A fitted model's guesses for possibly hypothetical materials (not calculations)

BL NiSe₃ by ML-r2SCAN+rVV10 (remark: this method failed a lab check) -> work of separation 0.45 J/m²
BL NbPdTe₅ by ML-r2SCAN+rVV10 (remark: this method failed a lab check) -> work of separation 0.36 J/m²
BL SbI₃ by ML-r2SCAN+rVV10 (remark: this method failed a lab check) -> work of separation 0.19 J/m²
BL Pd₂Te₆I by ML-r2SCAN+rVV10 (remark: this method failed a lab check) -> work of separation 0.49 J/m²
BL CuSe₂I by ML-r2SCAN+rVV10 (remark: this method failed a lab check) -> work of separation 0.28 J/m²
BL TiVSe₄ by ML-r2SCAN+rVV10 (remark: this method failed a lab check) -> work of separation 0.35 J/m²
BL CuSe by ML-r2SCAN+rVV10 (remark: this method failed a lab check) -> work of separation 0.37 J/m²
BL VGeTe₃ by ML-r2SCAN+rVV10 (remark: this method failed a lab check) -> work of separation 0.30 J/m²